Rough figures, taken from calculations and perturbed at random.

Here the (−3/−4) level's depth below the conduction band minimum for Ge on Si's site next to a vacancy of Si in 4H-SiC (P63mc) (remark: Ge_Si–v_Si(-4) may not be converged; Ge_Si–v_Si can rearrange into a lower defect; at or just beyond a band edge in HSE06) is given by approximate hybrid DFT (HSE06) as about -0.6 eV.
In approximate hybrid DFT (HSE06), the (+2/+1) level's depth below the conduction band minimum associated with the Bi_Si–Au_Si complex in Si-I (remark: at or just beyond a band edge in HSE06) is 0.95 eV.
For the Ti_Hf–Ba_Hf complex in monoclinic HfO2, approximate hybrid DFT (HSE06) gives the (−2/−3) level's depth below the conduction band minimum as 1.1 eV.
Result for the Ga_Zr–C_O complex in monoclinic ZrO2, approximate hybrid DFT (HSE06) level, (+1/−3) level's depth below the conduction band minimum: about 1.42 eV.
Going by approximate hybrid DFT (HSE06), the (0/−1) level's depth below the conduction band minimum for the Y_Zr–Ge_Zr complex in monoclinic ZrO2 (#14) should be 4.19 eV.
Within the approximate hybrid DFT (HSE06) approximation, the (0/−1) level's depth below the conduction band minimum for the Y_Al–Si_Al complex in wurtzite AlN takes the value 0.44 eV.
